ML-RPBE predicts that the (010) face of orthorhombic NiPd (Pnma) has a ΔE_CO* (RPBE) of -1.34 eV.

ML-HSE gives LiGaZrPu2Ta2O13 (P21) an estimated E_g of 3.09 eV.

ML-r²SCAN+rVV10 predicts that RbDySe2 (R-3m) has a m_e* of 0.50 m_0.

ML-r²SCAN+rVV10 with HSE06 band edges predicts that 1L-MoTe₂ contacted by Ag(110) (remark: this method failed a lab check) has a Schottky barrier to the conduction band of 0.40 eV.

ML-HSE06 + spin-orbit coupling predicts that the junction between AlP₀.₆₂₅As₀.₃₇₅ and ZnSe (substrate: Ge(110)) (remark: this method failed a lab check) has a valence band offset of AlAs₀.₃₇₅P₀.₆₂₅ with respect to ZnSe of 0.34 eV.

ML-HSE gives BaSr2W2C2N6O4 (Pc) an estimated E_g of 2.88 eV.

ML-r²SCAN and r²SCAN+rVV10 gives monoclinic Sr₂ZnSbAs (P2/m) an optical permittivity ε_opt of 9.1.

ML-r²SCAN gives trigonal ScInGa₂S₆ (P3₁) (temperature: 300 K) a k_L (no isotope scattering) of 3.7 W m-1 K-1.

ML-HSE predicts that the point defect V_P in monoclinic Ba₂SrAl₂P₄ (C2/m) (remark: further charges may be stable) has a (0/+) charge transition level above the VBM of 1.00 eV.

ML-r²SCAN predicts that Mg2Si3Mo4O14 (R32) has an incompressibility of 153 GPa.

ML-r²SCAN gives monoclinic Sr₂Lu₂Ga₂Te₅S₃ (Cc) an estimated E_g of 1.68 eV.

ML-r²SCAN+rVV10 predicts that triclinic BaTlV₃NiBr₂O₉ (P1̄) has a heat of formation of -2.25 eV/atom.

ML-r²SCAN predicts that a-SiO₂/a-HfO₂ (oxide layer: 75% Cs + 25% Li) (remark: a learned potential made the glass; this method failed a lab check; the HfO2 is largely crystalline) has a threshold-voltage change (ΔV_TH) of -2.052 V.

ML-r²SCAN with HSE06 band edges predicts that the point defect Znᵢ in orthorhombic La₂SnS₅ (Pbam) (in the growth regime where the defect forms most readily) (remark: further charges may be stable) has an E_form (E_F at midgap) of 0.46 eV.

an ML model of a learned potential predicts that a-SiYOxNy (Si:Y = 55:45, O:N = 63:37) has a specific mass of 4.00 g/cm^3.

ML-r²SCAN+U predicts that the point defect V_O⁰ in monoclinic MnSnO₃ (manganese metastannate) (C2/c) (under oxygen-rich conditions) has a defect formation enthalpy ΔH_f of 3.68 eV.

ML-r²SCAN predicts that rhombohedral SrYScTeO₇ (R3c) has an incompressibility of 147 GPa.

ML-r²SCAN+rVV10 with HSE06 band edges predicts that the hexagonal NbSe₂(0001)/NaCl-type LuN(100) interface (remark: this method failed a lab check) has a Schottky barrier to the conduction band of 0.68 eV.

ML-r²SCAN+rVV10 gives orthorhombic YZr₂AgSe₆ (Imma) (temperature: 300 K) a k_L (no isotope scattering) of 1.34 W m-1 K-1.

ML-r²SCAN gives Yb3Si5 on BP(001) an energy per unit interface area of 0.78 J/m2.

ML-r²SCAN predicts that the (114) face of tetragonal NdSb₂O₄Cl (P4/mmm) (from the bulk band edges) (remark: 4f levels left out) has an ionization energy of 5.43 eV.

ML-r²SCAN predicts that Er5Si3 on InAlP2(110) has an energy per unit interface area of -0.81 J/m2.

ML-r²SCAN predicts that YSb on an InAlP₂(110) substrate has an energy per unit interface area of 0.22 J/m2.

ML-r²SCAN+U and HSE06 predicts that rhombohedral Nb₆V₅O₁₅ (R32) has an optical permittivity ε_opt of 8.4.